# Output of a DFT surrogate (not calculations)

Calculations on Ag(111) on AlN(11−20) (wurtzite structure) with ML-r2SCAN+rVV10 with HSE06 band edges yield an electron barrier of 3.0 eV.
With ML-r2SCAN+rVV10 with HSE06 band edges, we obtain for a film of In(101) on SrMoO4(001) an electron barrier of 0.8 eV.